compound & functional & result \\
\hline
InAs0.875Sb0.125/In0.75Al0.25As0.5P0.5 on GaAs(001) & ML-HSE06 + spin-orbit coupling & predicted energy gap of InAs$_{0.875}$Sb$_{0.125}$ 0.181 eV \\
junction between InGaAs (In content 25%) and CdSe on InAs(110) & ML-HSE06 + spin-orbit coupling & predicted energy gap of In$_{0.25}$Ga$_{0.75}$As 0.233 eV \\
junction between In$_{0.125}$Ga$_{0.875}$As$_{0.75}$P$_{0.25}$ and AlGaAs (Al content 12.5%) on In$_{0.125}$Ga$_{0.875}$As(001) & ML-HSE06 + spin-orbit coupling & predicted energy gap of In$_{0.125}$Ga$_{0.875}$As$_{0.75}$P$_{0.25}$ 1.26 eV \\
junction between In$_{0.0625}$Al$_{0.75}$Ga$_{0.1875}$As$_{0.75}$P$_{0.25}$ and Al$_{0.25}$Ga$_{0.75}$As$_{0.875}$P$_{0.125}$ on In$_{0.25}$Ga$_{0.75}$As(001) & ML-HSE06 + spin-orbit coupling & predicted energy gap of In$_{0.0625}$Al$_{0.75}$Ga$_{0.1875}$As$_{0.75}$P$_{0.25}$ 1.78 eV \\
Si0.15625Ge0.84375/Ge on Si(001) & ML-HSE06 + spin-orbit coupling & predicted energy gap of Si$_{0.15625}$Ge$_{0.84375}$ 0.55 eV \\
junction between In$_{0.75}$Ga$_{0.25}$As$_{0.1875}$P$_{0.8125}$ and In$_{0.25}$Al$_{0.25}$Ga$_{0.5}$As$_{0.3125}$P$_{0.6875}$ on GaSb(001) & ML-HSE06 + spin-orbit coupling & predicted energy gap of In$_{0.75}$Ga$_{0.25}$As$_{0.1875}$P$_{0.8125}$ 0.64 eV \\
junction between InP and AlGaAs (Al content 6.25%) on In$_{0.25}$Ga$_{0.75}$P(110) & ML-HSE06 + spin-orbit coupling & predicted energy gap of InP 1.13 eV \\
junction between MgS and ZnSTe (Te content 25%) on GaAs(001) & ML-HSE06 + spin-orbit coupling & predicted energy gap of MgS 4.60 eV \\